## SrTeO4 in I41/a
ML-r²SCAN results
conduction-band effective mass: 0.52 m0

## Ba6Sc2Nb2SO13 in P-1
ML-r²SCAN+rVV10 results
conduction-band effective mass: 0.90 m0

## cubic La₄CuAl₃O₁₂ in Im3̄m, #229
ML-r²SCAN results
conduction-band effective mass: 5.9 m0

## LiAlSiTe4 in I-4
ML-r²SCAN+rVV10 results
conduction-band effective mass: 0.57 m0

## Zn4BeO5 in Cc
ML-r²SCAN results
conduction-band effective mass: 0.29 m0

## rhombohedral Y₂MnFe₇O₁₃ in R3m, #160
ML-r²SCAN+U results
conduction-band effective mass: 3.2 m0

## triclinic RbUH₂Br₈ in P1̄, #2
ML-r²SCAN+rVV10 results
conduction-band effective mass: 17.4 m0

## monoclinic GeHf₂O₆ in C2/c, #15
ML-r²SCAN+rVV10, without spin-orbit coupling, over all directions results
conduction-band effective mass: 1.14 m0

## monoclinic Cd₄H₄MgN₂O₆V₂ in C2/c, #15
ML-r²SCAN+rVV10 results
conduction-band effective mass: 1.13 m0

## C17H18Se in P-1
ML-r²SCAN+rVV10 results
conduction-band effective mass: 4.1 m0

## As2H3C13Br3F11 in P-1
ML-r²SCAN+rVV10 results
conduction-band effective mass: 4.4 m0

## SrPtCaO4 in I4mm
ML-r²SCAN+U results
conduction-band effective mass: 0.49 m0

## monoclinic Al₂Br₃F₂ in C2/m, #12
ML-r²SCAN+rVV10 results
conduction-band effective mass: 0.78 m0

## monoclinic N₂S₃O₂ in P2/m, #10
ML-r²SCAN+rVV10 results
conduction-band effective mass: 2.34 m0

## CuMg(SeO4)2 in P212121
ML-r²SCAN results
conduction-band effective mass: 19.3 m0

## orthorhombic Cs₂CaMgCl₆ in Cmcm, #63
ML-r²SCAN+rVV10 results
conduction-band effective mass: 0.48 m0

## triclinic Bi₂SiSe₅ in P1̄, #2
ML-r²SCAN+rVV10 results
conduction-band effective mass: 0.40 m0

## monoclinic TlSbCl₆ in C2/c, #15
ML-r²SCAN+rVV10 results
conduction-band effective mass: 1.70 m0

## trigonal NiHfS₂ in P3m1, #156
ML-r²SCAN+rVV10, without spin-orbit coupling, over all directions results
conduction-band effective mass: 0.87 m0

## tetragonal Sr₂ZrO₄ in I4/mmm, #139
ML-r²SCAN results
conduction-band effective mass: 0.58 m0

## orthorhombic Sc₂S₃ in Pnma, #62
ML-r²SCAN results
conduction-band effective mass: 0.73 m0

## Cs2(P6HO4Cl2)2(P6H2O4Cl2)·6H2O in P-1
ML-r²SCAN+rVV10 results
conduction-band effective mass: 6.6 m0

## monoclinic Ac₂Si₂O₇ in P2₁/c, #14
ML-r²SCAN results
conduction-band effective mass: 0.46 m0

## monoclinic Zn₄FeAlO₇ in P2/m, #10
ML-r²SCAN+U results
conduction-band effective mass: 9.2 m0

## Hf2InN2F5 in Pnma
ML-r²SCAN+rVV10 results
conduction-band effective mass: 0.57 m0

## orthorhombic SrYCuS₃ in Imma, #74
ML-r²SCAN results
conduction-band effective mass: 0.56 m0

## monoclinic RbH₂PO₃Se in C2/m, #12
ML-r²SCAN results
conduction-band effective mass: 0.51 m0

## ScIrS3 in Pnma
ML-r²SCAN results
conduction-band effective mass: 1.24 m0

## monoclinic CuH₆C₄IN₂ in Cm, #8
ML-r²SCAN+rVV10 results
conduction-band effective mass: 2.21 m0

## cubic NaRaSnNbO₆ in F4̄3m, #216
ML-r²SCAN results
conduction-band effective mass: 1.71 m0

## rhombohedral Cs₂BaNb₂O₇ in R3̄m, #166
ML-r²SCAN results
conduction-band effective mass: 0.74 m0

## monoclinic Li₂AlCrO₆ in P2₁/c, #14
ML-r²SCAN+U results
conduction-band effective mass: 3.2 m0